Estimates, from a fitted model

Columns: ML-estimated energy gap [electron volts]; ML-estimated Debye temperature θ_D [K]
TbYbO₃ | 4.21 401
Ag₂HfF₂(SeO₃)₂ [Cmce, no. 64] | 3.17 241
CuAgSnHgO4 | 1.48 246
Cs₃Sb₀.₁Bi₁.₉Cl₉ | 3.08 142
Mg₀.₉₈₅In₀.₀₁₅S [P6₃mc, no. 186] | 5.13 429
Ho₂NiB₂PbO₈ | 3.25 421
Sr₃CaGe₂O₈ | 5.22 418
Be3Al2Ge6O18 | 6.54 602
CsSnB₃O₇ | 4.69 386
CuAl₀.₆Ga₀.₄Te₂ | 1.61 229
TlTi1.5Mn0.5F7 | 3.23 263
Co₀.₃₉Mg₀.₆₁Fe₂O₄ | 1.78 575
Hf0.94Mn0.06S2 | 2.02 232
AgO₁₃Ta₅ | 3.69 348
Cd3Te2ICl | 2.36 134
TlFe(BrO₃)₄ | 2.56 229